Estimates, from a fitted model

# ML-estimated electronic dielectric constant; ML-estimated heat conductivity [W/(m K)]; ML-estimated fundamental gap [eV]
Bi₉Mn₄Sr₉, 12.4 1.18 0.29
SrZrGe3Te9, 11.0 0.53 0.52
K₃AsF₈, 1.84 1.32 6.6
Hg₄SeF₆, 4.03 0.69 2.8
MgCu₅SnSe₃S₄, 8.6 1.44 1.0
BaNa₂Sn₀.₉₈Ge₀.₀₂S₄, 4.35 1.30 3.2
osmium(IV) fluoride (OsF₄), 3.56 3.14 1.5
CsKCuSnF6, 2.51 0.89 2.8
Cr2Fe0.96Cu0.04Se4, 14.0 2.38 0.61
Ca₃Be₆Al₂Ga₂As₁₀, 10.1 3.24 1.0
Ba₃Al₂Sb₄, 9.8 1.15 0.9
CuS₂Cl₁₄, 3.58 1.14 2.4
antimony(V) fluoride (SbF₅), 2.03 2.57 6.4
Al0.64In0.13Ga0.23Sb0.25N0.75 (P63mc), 6.8 6.2 1.4
La₄MnTeS₆, 7.1 1.10 2.0
selenium(IV) fluoride (SeF₄), 2.45 1.28 5.9